ML-r²SCAN+rVV10 with HSE06 band edges gives Ga (010) in contact with Hf-terminated SrHfO₃ (101) (orthorhombic perovskite type) an electron barrier of 2.44 eV.
ML-r²SCAN+rVV10 with HSE06 band edges predicts that W (110) in contact with GaPO₄ (011̄2) (berlinite type) has an electron barrier of 2.50 eV.
ML-r²SCAN+rVV10 with HSE06 band edges predicts that Ni (001) in contact with SiC (112̄0) (4H structure) has an electron barrier of 1.63 eV.
ML-r²SCAN+rVV10 with HSE06 band edges gives Pt3Sn(111) on Sc2O3(110) (bixbyite structure) an electron barrier of 2.86 eV.